Learned estimates of DFT results for materials that may not exist:

Compound, Space group, Functional, C44 [GPa]
Ta₄Zn₃Rh, Pmmm, ML-r²SCAN, 108
Ta₇V₂C₅, F4̄3m, ML-r²SCAN, 140
VCrRhPt, I4̄m2, ML-r²SCAN, 147
Sn₆C₂O, Pnnm, ML-r²SCAN, 22
CaInCuSi3, C2/m, ML-r²SCAN, 40
AgGe2SbWO10, P-1, ML-r²SCAN, 45
Ac₂Hf₂O₇, R3m, ML-r²SCAN, 78
Nd₃Sc₈Mn₂Ga₃, R3̄m, ML-r²SCAN, 33
BiIr₄Se₈, F4̄3m, ML-r²SCAN, 20
Sc₃Zn₂Co₅W, Imma, ML-r²SCAN, 66
Sr₄Pd₃Y, C2/m, ML-r²SCAN, 16
CrRu3Mg2, P4/mmm, ML-r²SCAN, 94
La₈Y₁₂Al₃Zn₂P₁₀, Ima2, ML-r²SCAN+rVV10, 42
CuZnO₂, R3̄m, ML-r²SCAN, 29
Ti₄CdInAg₈, I4₁/acd, ML-r²SCAN, 55
Pr₂RuO₆, C2/m, ML-r²SCAN, 57
Al₁₀CoCaPd₄, Cccm, ML-r²SCAN, 55
Ta₂SiW, Pmmn, ML-r²SCAN, 126
ErY12B6, R-3m, ML-r²SCAN, 31
AgCaGe, Pnma, ML-r²SCAN, 40
Eu₃TlO, Pm3̄m, ML-r²SCAN+rVV10, 34
Sc₂Ag₃Au, P4mm, ML-r²SCAN, 50
BaTi₃V₅O₁₆, P1, ML-r²SCAN+U, 68
Ti5Mn4Cu, P4/mmm, ML-r²SCAN, 51
Gd5ZrZn6, P-3m1, ML-r²SCAN, 34
La₂Au₄Cu₃Al, P4̄m2, ML-r²SCAN, 24
Ca₃Te₂S, P3̄m1, ML-r²SCAN+rVV10, 38
Ca4AuZn3, Pmm2, ML-r²SCAN, 22
Ni₄H₆Mn₂O₆, P2₁/c, ML-r²SCAN+U+rVV10, 53
MnIn₂AlO₆, P6̄m2, ML-r²SCAN, 70
SrBi₂Se₄, Cmcm, ML-r²SCAN+rVV10, 17
La₄InBiN, Cmcm, ML-r²SCAN+rVV10, 21